ML estimates:

Task: estimate the ML-r2SCAN meta-GGA result for the (001) surface of Ca5Zr3F22 in P21212.
Answer: directionally averaged tensile surface stress 0.47 N/m

Task: estimate the ML-r2SCAN meta-GGA result for Ba3Zr3Ti14Cu2Au2 in R3.
Answer: E_coh 4.36 eV atom⁻¹

Task: estimate the ML-r2SCAN meta-GGA result for Y3RhAu2Mg3 in P-62m.
Answer: ε_2 at 1.5 eV excluding the intraband (Drude) term 18.2

Task: estimate the ML-r²SCAN shifted to the HSE06 gap with spin–orbit coupling result for BiAlSrBa in F4̄3m.
Answer: long-wavelength refractive index 4.38

Q: What does ML-r2SCAN meta-GGA give for Bi₂Ni₃Se₂ in C2/m?
A: The imaginary relative permittivity (2nk) at 633 nm is 19.7.

Q: What does ML-r2SCAN meta-GGA give for ordered CeGe₀.₅Si₁.₅ in Imm2?
A: The reflectivity (550 nm) is 52.2 %.

Q: What does ML-r2SCAN meta-GGA give for Y₂SeSO₆F₂ in P2₁/c?
A: The stabilisation energy of the electron polaron is 328 meV.

Task: estimate the ML-r2SCAN meta-GGA result for CuLaTe₂ in R3̄m (evaluated at temperature T = 300 K).
Answer: median τ of heat-carrying phonons 18.1 ps

Q: What does ML-r²SCAN+U shifted to the HSE06 gap give for ordered K₂.₅Na₀.₅CeSe₃O₁₂ in C2/m?
A: The α_direct at λ = 589 nm is 0.0 per μm.

Task: estimate the ML-r2SCAN meta-GGA result for Mo₃Ga₇V₁₈C₅ in I4/mmm.
Answer: mass density 7.02 g/cm^3

Task: estimate the ML-r2SCAN meta-GGA result for BaMnS₂O₈ in C2/m.
Answer: C11 74 GPa

Task: estimate the ML-r2SCAN meta-GGA result for TaAcCa₂N₄ in Pmn2₁.
Answer: magnitude of the hydrostatic piezoelectric strain constant 15.91 pC/N

Q: What does ML-r²SCAN+rVV10 give for Ga₅CuTe₈ in P4̄2m?
A: The width of the largest phonon bandgap is 14 cm^-1.

Task: estimate the ML-r²SCAN+U and HSE06 result for Li2PdO2 in P-3m1.
Answer: sub-gap reflectivity R 0.133

Task: estimate the ML-r2SCAN meta-GGA result for CaLiAs in P4/nmm.
Answer: universal anisotropy 0.227

Task: estimate the ML-r2SCAN meta-GGA result for Sn₂CrTiSb₂ in Imm2.
Answer: ε_2 at 3 eV excluding the intraband (Drude) term 23.2

Task: estimate the ML-r2SCAN meta-GGA result for C₁₆H₁₅NO₄S in P1̄.
Answer: absolute infrared intensity of the most intense band 1685 km/mol

Q: What does ML-r²SCAN+rVV10 give for TaSnTe₂ in P6₃/mmc?
A: The E_coh is 4.43 eV atom⁻¹.

Task: estimate the ML-HSE06 hybrid DFT result for Mg7GeAs16S4O28 in Cc.
Answer: RI 1.93

Task: estimate the ML-r2SCAN meta-GGA result for SnOsTh₂ in P2₁/m.
Answer: E_coh 6.31 eV atom⁻¹

Q: What does ML-r²SCAN+rVV10 shifted to the HSE06 gap give for PbNa₂Br₄ in Cmmm?
A: The Abbe's number is 20.1.

Q: What does ML-r²SCAN+rVV10 and r²SCAN give for InAl5Te8 in P-42m?
A: The maximum harvesting FOM (e_31,f)²/(ε_0ε_r) is 0.13 GPa.

Task: estimate the ML-r2SCAN meta-GGA result for the (011̄) face of Pr₂SiO₄CN₂ in P1̄.
Answer: filled surface-state position with respect to the VB maximum 0.228 eV

Q: What does ML-r²SCAN+U give for FeKCsF₆ in P1̄?
A: The m*_DOS (electrons) is 9.5 mₑ.

Q: What does ML-r2SCAN meta-GGA give for Ir₃ScB₂ in P6/mmm?
A: The lowest plasma frequency ω_p is 3.25 eV.

Task: estimate the ML-r²SCAN+rVV10 result for GaSr₂O in Pnma.
Answer: R at the reflectance dip 26.7 %

Q: What does ML-r²SCAN+rVV10 give for Sn₈CrIn₂₇Te₃₆ in Pm?
A: The modulus of elasticity in tension is 38.4 GPa.

Task: estimate the ML-r2SCAN meta-GGA result for Cu2PbSiSe4 in Pmn21.
Answer: estimated volume deformation potential of the minimum direct band gap -0.35 eV

Task: estimate the ML-r²SCAN+U result for W₂NiMg₃O₆F₉ in Cmcm.
Answer: magnetic transition temperature from mean-field theory (MFT) 37 K

Task: estimate the ML-r2SCAN meta-GGA result for Li3(AsF6)F6 in Im-3m.
Answer: C11 62 GPa

Task: estimate the ML-r²SCAN with spin–orbit coupling result for NbYO₄ in I4/mmm.
Answer: spin-splitting parameter α of the conduction band 0.0000 eV Å

Task: estimate the ML-HSE06 with spin–orbit coupling result for an AlSb/ZnCdTe (Zn fraction 0.75) heterostructure (substrate: Zn₀.₇₅Cd₀.₂₅Te(001)).
Answer: estimated E_g(second layer) 1.69 eV